Calculated results with some random noise added

## monoclinic HfO2 (P21/c), Si on Hf's site next to Ta on Hf's site
approximate hybrid DFT (HSE06) results
remark: some electrons of Si_Hf–Ta_Hf(-2) may be the host's own
transition level above valence band (-1/-2): 5.09 eV